Machine-learning estimates for real and hypothetical materials

ThTe [P63/mmc] by ML-r2SCAN+rVV10 → bulk modulus B 86 GPa
FeAlIrSn [#216] by ML-DFT (r2SCAN) → bulk modulus B 160 GPa
LiScRh4Ga2 [#166] by ML-DFT (r2SCAN) → bulk modulus B 170 GPa
GaSn [#225] by ML-DFT-PBEsol → bulk modulus B 59 GPa
Sr10Cu4Si6O [#71] by ML-DFT (r2SCAN) → bulk modulus B 46 GPa
SrCaIrO6 [#163] by ML-r2SCAN+U → bulk modulus B 82 GPa
Gd2Pd3InGa4 [#131] by ML-DFT (r2SCAN) → bulk modulus B 105 GPa
C12H10GeCl3N2 [P-1] by ML-r2SCAN+rVV10 → bulk modulus B 14 GPa